# Properties predicted by machine learning

Task: estimate the ML-HSE06 hybrid DFT result for a-Ga12As38Se11S39 (remark: a learned potential made the glass).
Answer: estimated gap without tail states 2.18 eV